Neural-network predictions for possibly hypothetical materials (not first-principles results):

Q: What does ML-r²SCAN+rVV10 with HSE06 band edges give for Pm-3m LuMg(110) on I4/m Ga2Te5(121) (remark: this method failed a lab check)?
A: The n-SBH is 0.60 eV.